Please note that all values here are machine-learned estimates of the indicated method's results, not actual calculations or measurements. Some random noise has been added.

For Al substituting for Si at the interface that Si(001) forms with Ti2Cu3 (remark: an idealized interface), surrogate r2SCAN gives the minimum segregation energy (interface minus semiconductor interior, at the most favourable site) as -1.33 eV.
Note on Bi on a host lattice site where Pt3Si (cementite type) meets SiGe(110) (remark: an idealized interface): segregation energy (dopant energy at the best interface site minus that inside the semiconductor) with surrogate r2SCAN is about -1.73 eV.
For an interface between Hf4CuSi4 and SiGe(110) containing Co at an interstitial site (remark: an idealized interface), we find the surrogate r2SCAN energy of segregation (dopant at the optimal interface site minus dopant in the semiconductor) to be -2.8 eV.
Checked the surrogate r2SCAN interfacial segregation energy (energy at the preferred interface site, taking the semiconductor interior as zero) for Se on the Si sublattice at the Si(001) face beneath a layer of Ti2Cu3 (relaxed from COD 1525232) (remark: an idealized interface) and got -2.4 eV.
The surrogate r2SCAN prediction for the segregation energy (final minus initial energy as the dopant leaves the semiconductor interior for the best interface site) of a substitutional Se atom located at the Si(001)/amorphous Si0.7Ge0.3O2 boundary (remark: an idealized interface; a learned potential made the glass) is about -1.9 eV.
With exchange and correlation described by surrogate r2SCAN, the interface segregation energy (referenced to the dopant inside the semiconductor, negative if the best interface site attracts it) for the TaB/Si(110) heterointerface hosting interstitial C (remark: an idealized interface) is about -2.04 eV.
This section concerns a single Sc interstitial at the interface between Sn and SiGe(110) (remark: an idealized interface), whose bulk-to-interface transfer energy (dopant energy at the best interface site minus that in the semiconductor) in surrogate r2SCAN is -2.0 eV.
Surrogate r2SCAN | a single Be atom replacing Si at the buried interface of amorphous ErLaO3-covered Si(001) (remark: an idealized interface; a learned potential made the glass) | solute segregation energy (energy with the dopant at its preferred interface site less that with it in the semiconductor) | -0.46 eV
Estimated energy of segregation (dopant at the optimal interface site minus dopant in the semiconductor) for the NbAu2/Si(001) heterointerface hosting an interstitial Al atom (remark: an idealized interface) (surrogate r2SCAN): -2.61 eV.
Density functional theory with surrogate r2SCAN puts the segregation energy (energy change on moving the dopant from inside the semiconductor to its most stable interface site) for an extra B atom between lattice sites at the interface between Hf2Si and SiGe(001) (remark: an idealized interface) at about -4.2 eV.
What does surrogate r2SCAN give for the segregation energy (minimum dopant energy over interface sites minus its energy within the semiconductor) of one Li atom in an interstitial position at the boundary between Si(001) and a film of Y5Ge3 (Mn5Si3 type) (remark: an idealized interface)? -0.1 eV.
System: S substituting for Si at the interface that SiGe(001) forms with VPd3 (relaxed from COD 2311010) (remark: an idealized interface); functional: surrogate r2SCAN; best-site segregation energy (interface minus semiconductor interior): -1.7 eV.
In surrogate r2SCAN, the dopant segregation energy associated with HfSi (FeB type) on SiGe(001) with S occupying one Si site at the interface (remark: an idealized interface) is -2.91 eV.
Surrogate r2SCAN predicts the segregation energy (final minus initial energy as the dopant leaves the semiconductor interior for the best interface site) for substitutional Al on the Si site sitting between the MgPd film and the Si(111) surface (remark: an idealized interface) to be -1.8 eV.
Note on interstitial Nb at the interface that Si(111) forms with WC (WC type) (remark: an idealized interface): interfacial dopant segregation energy with surrogate r2SCAN is about -2.6 eV.
